Estimates, from a fitted model

The room-temperature ML-estimated average atomic volume in UMgSr2O6 is 13.84 Å^3. The room-temperature ML-estimated average atomic volume in V5Th2Cs4Se17 (P2_1/c, no. 14) is 28.9 Å^3.